The numbers that follow are not calculations or measurements: all are machine-learned estimates of what the specified method would give. Some random noise has been added.

The defect-pair binding energy (all species neutral, positive for attraction) for an adsorbed S atom with the F_Mo substitutional defect as its nearest neighbour in monolayer MoTe2, according to estimated HSE06, is 2.7 eV.
Note on AlF3(11-20) coated with Zr(0001), with S impurities at 2.9e14 cm⁻² at the boundary (remark: this method failed a lab check: a work of adhesion's change between two substrates): relaxed adhesion energy (work per area to split the interface, minimized over which surface keeps the impurity) with estimated r²SCAN+rVV10 is 1.1 J m-2.
As for a layer of Sb(0001) on a substrate of ZrO2-ended BaZrO3(001) with 5.3 atoms of Cl per square nanometre sandwiched between them (remark: not checked against measurements), the work of adhesion (energy per area to part the interface into relaxed surfaces, leaving the impurity where the energy is lower) with estimated r2SCAN comes out at 0.2 J m-2.
We consider the titanium-nickel pair (Ti_Ga–Niᵢ) in GaP, for which the estimated HSE06 E_bind (neutral pair from neutral constituents, positive means attraction) is 1.3 eV.
Estimated HSE06 puts the binding energy (positive if they attract) (between neutral defects) for Cd on Ge's site next to Re on Ge's site in zinc-blende SiGe (F-43m, an ordered alloy) at 0.60 eV.
Here the relaxed adhesion energy (work per area to split the interface, minimized over which surface keeps the impurity) for the AgMg(110)-on-bixbyite-structured In2O3(110) interface carrying 1.06 ML of Cl (remark: not checked against measurements) is given by estimated r2SCAN as about 0.4 J m-2.
